BaPd<sub>2</sub> (P6/mmm), neutral vacancy on the Pd sublattice (VPd), Pd-rich conditions | ML-r2SCAN | energy of formation with atoms fixed at their unrelaxed positions 0.90 eV
C8H6N2O4 (C2221) | ML-r2SCAN | intensity of the strongest IR band 1062 km/mol